ML-r2SCAN+rVV10 predicts that a bilayer of InBr2 (remark: this method failed a lab check) has a work of separation W_sep of 0.185 J/m2.

ML-r2SCAN+rVV10 predicts that a bilayer of MoNCl3 (remark: this method failed a lab check) has a work of separation W_sep of 0.161 J/m2.

ML-r2SCAN+rVV10 gives a bilayer of V2Se2O7F2 (remark: this method failed a lab check) a work of separation W_sep of 0.643 J/m2.

ML-r2SCAN+rVV10 gives bilayer RhTeCl (remark: this method failed a lab check) a work of separation W_sep of 0.290 J/m2.

ML-r2SCAN+rVV10 gives a bilayer of Mg2Tl2Se5 (remark: this method failed a lab check) a work of separation W_sep of 0.284 J/m2.

ML-r2SCAN+rVV10 gives a bilayer of NbMoS4 (remark: this method failed a lab check) a work of separation W_sep of 0.379 J/m2.

ML-r2SCAN+rVV10 predicts that a bilayer of Ca(OH)2 (remark: this method failed a lab check) has a work of separation W_sep of 0.461 J/m2.

ML-r2SCAN+rVV10 gives bilayer ZnAl2Se4 (remark: this method failed a lab check) a work of separation W_sep of 0.323 J/m2.

ML-r2SCAN+rVV10 gives a bilayer of Cd2NiSe4 (remark: this method failed a lab check) a work of separation W_sep of 0.405 J/m2.

ML-r2SCAN+rVV10 predicts that a bilayer of PbSb2S4 (remark: this method failed a lab check) has a work of separation W_sep of 0.290 J/m2.

ML-r2SCAN+rVV10 gives a bilayer of AuBr (remark: this method failed a lab check) a work of separation W_sep of 0.255 J/m2.

ML-r2SCAN+rVV10 gives a bilayer of Ta3IrSe8 (remark: this method failed a lab check) a work of separation W_sep of 0.342 J/m2.

ML-r2SCAN+rVV10 predicts that bilayer WAg2S4 (remark: this method failed a lab check) has a work of separation W_sep of 0.235 J/m2.

ML-r2SCAN+rVV10 gives a bilayer of SrHI (remark: this method failed a lab check) a work of separation W_sep of 0.251 J/m2.

ML-r2SCAN+rVV10 predicts that a bilayer of STe (remark: this method failed a lab check) has a work of separation W_sep of 0.329 J/m2.

ML-r2SCAN+rVV10 predicts that bilayer Zn3Al2S6 (remark: this method failed a lab check) has a work of separation W_sep of 0.392 J/m2.